Estimates for ideal, clean interfaces

Within ML-r²SCAN+rVV10, I41md NbP(001) on Fm-3m TbN(100) (remark: this method failed a lab check: work of separation) is found to have a work of separation per unit area of 3.81 J/m^2. a film of tetragonal Co2B(101) on rhombohedral RbTmS2(10-11) was studied in ML-r²SCAN+rVV10 (remark: this method failed a lab check: work of separation), where its work of separation per unit area equals 1.11 J/m^2. a film of cubic YB6(110) on cubic ScNiSb(110) was studied in ML-r²SCAN+rVV10 (remark: this method failed a lab check: work of separation), where its work of separation per unit area equals 2.87 J/m^2. Pm-3m CsPbCl3(100) on Fd-3m Si(100) was studied in ML-r²SCAN+rVV10, where its work of separation per unit area equals 0.47 J/m^2.